Approximate values: calculated results with some random noise added.

Evaluating the 3D migration energy barrier Em for Fe diffusing interstitially in MgO (doubly positive, unpaired electrons: 4) with approximate HSE06 gives about 0.3 eV.
Property: monovacancy formation energy; system: Ta-vacancy-assisted migration of Ta-site Co in bcc Ta (Im3̄m, No. 229); approximate r²SCAN value: 3.03 eV.
Using approximate HSE06, we find that the charge-state transition level (-1/-2) referenced to the VBM for Cd_Ga-Cd_Ga in GaP is 0.7 eV.
In the case of Zn on Ga's site next to a vacancy of As in zinc-blende GaAs (F-43m) (remark: the host may rearrange around Zn_Ga–v_As(-2)), the metastable charge-state transition level (-1/-2) under the CBM from approximate HSE06 is 0.6 eV.
[approximate r²SCAN with HSE06 band edges] The Schottky barrier Φp for the Er₃Si₅/Si(100) metal-semiconductor junction, with segregated Sc (remark: this method failed its lab check; 4f levels left out) is 1.28 eV.
Entry for the Ti₃C₂Cl₂/SnS₂ monolayer junction: approximate r²SCAN+rVV10 ideal work of separation (unrelaxed) = about 0.1 J m⁻².
For Mg_Si-S_O in α-quartz SiO₂ (P3₂21, No. 154) (remark: the host may rearrange around Mg_Si(0)), the pairing energy for neutral pair from neutral constituents (positive if bound) expected from approximate HSE06 is about 4.21 eV.
The VBO (Bi₂GeO₅ relative to LaAsTe) obtained with approximate r²SCAN+rVV10 with HSE06 band edges for LaAsTe(100) (Pnma) covered by Bi₂GeO₅(110) (Cmc2₁) is -2.6 eV.
Next is Au diffusing interstitially in rutile GeO₂ (P4₂/mnm, No. 136, singly positive), where approximate HSE06 puts the migration barrier Em in the [0 0 1] direction at about 0.53 eV.
The approximate r²SCAN+rVV10 with HSE06 band edges value of the Schottky barrier Φn for P63/mmc Hf3Al3C5(0001) on Pbcm PbO(100) (remark: this method failed a lab check: a barrier's change between two metals on one substrate) is 0.31 eV.
Using approximate r²SCAN+rVV10, we find that the work of separation (WoS) for P21/m ZrTe3(001) on Fm-3m Cu(100) is 1.35 J m⁻².
Within approximate r²SCAN (VASP, on a learned potential's structure, coarse mesh), the grain boundary segregation energy per defect for a Σ11(113) grain boundary in Rh with Si for its tight atom, in a 2-fold cell comes to -0.1 eV.
The approximate HSE06 functional places the impurity energy at the interface relative to the Si interior for selenium occupying germanium or silicon sites at the interface of silicon grown on (001)-oriented Si₀.₇₅Ge₀.₂₅ (at a coverage of 1.66 × 10¹⁴ atoms cm⁻²) (remark: the alloy is an ordered stand-in) at 0.0 eV.
The predicted pairing energy for Sn_Si⁰ + Fᵢ⁰ -> (Sn_Si–Fᵢ)⁰ (positive if bound) for Sn_Si-Fᵢ in alpha-quartz SiO₂ (P3₂21, No. 154) (remark: Sn_Si–F_i can rearrange into a lower defect; F_i can rearrange into a lower defect), using approximate PBE0, is about 0.8 eV.
Note on C_O-V_O in m-HfO₂: metastable charge-state transition level (+3/+2) under the CBM with approximate HSE06 is about 2.75 eV.
